| compound | symmetry | case | theory | remark | result |
|---|---|---|---|---|---|
| MnGeB2 | I4_1/amd | - | ML-r²SCAN | - | shear modulus G 105 GPa |
| Ca2PbSe3 | P-3m1 | - | ML-r2SCAN+rVV10 | - | E_form -1.77 eV/atom |
| AlTeBr | P2/m | - | ML-r2SCAN and r2SCAN+rVV10 | - | static dielectric constant κ 6.52 |
| Cr4Ti2Si5 | Ibam | neutral chromium vacancy, Cr-rich growth conditions | ML-r²SCAN | - | E_f 1.53 eV |
| V2O5(001)/MoSe2(0001) stack | - | - | ML-r2SCAN+rVV10 with HSE06 band edges | - | VBM of V2O5 relative to MoSe2 -2.38 eV |
| Ti6YGe4(01-12) surface | R-3m | - | ML-r²SCAN | - | E_surf 1.62 J/m2 |
| ZnNi4Rh | F-43m | - | ML-r²SCAN | - | electron-phonon resistivity at 300 K 9.9 μΩ-cm |
| PdIr2Ni2(105) surface | I4/mmm | - | ML-RPBE | - | DFT-RPBE OH adsorption energy 0.22 eV |
| KAsPd4RuO13 | C2/c | - | ML-r²SCAN | - | K0 91 GPa |
| HfReCsN4(10-12) surface | P-3m1 | - | ML-r2SCAN+rVV10 | - | ionization energy 4.78 eV |
| amorphous Co43Fe30Zr16Nb11 | - | - | ML-r²SCAN | a learned potential made the glass | ΔEf 0.02 eV/atom |
| Rb4Ir4Pt4Ge3SiCo4(210) surface | C2 | - | ML-RPBE | - | RPBE-calculated carbon adsorption energy ΔE_C* 2.42 eV |